Surrogate-model predictions

Within surrogate r²SCAN+rVV10, I41md NbP(103) on Fm-3m Ag(100) is found to have a work of separation of 1.91 J/m². hexagonal Ta3AlC2(0001) covered by L12 NbIr3(100) was studied in surrogate r²SCAN+rVV10, where its work of separation equals 6.81 J/m². Within surrogate r²SCAN+rVV10, hexagonal CdSe(11-20) covered by rhombohedral LiPb(11-20) (remark: this method failed a lab check: work of separation) is found to have a work of separation of 0.56 J/m². Within surrogate r²SCAN+rVV10, Os(0001) on top of K-terminated KMgF3(001) (remark: this method failed a lab check: a work of adhesion's change between two substrates) is found to have a work of separation of 0.35 J/m². hexagonal Zr(10-11) covered by tetragonal HfH2(101) was studied in surrogate r²SCAN+rVV10, where its work of separation equals 3.1 J/m². rhombohedral CuAlO2(01-12) covered by MAX-phase Ti2AlN(10-10) was studied in surrogate r²SCAN+rVV10 (remark: this method failed a lab check: work of separation), where its work of separation equals 0.92 J/m². Within surrogate r²SCAN+rVV10, α-W(100) covered by cubic SrTl(110) is found to have a work of separation of 2.39 J/m². Within surrogate r²SCAN+rVV10, Fd-3m Bi2Ir2O7(100) on Fd-3m YRh2(100) is found to have a work of separation of 4.51 J/m².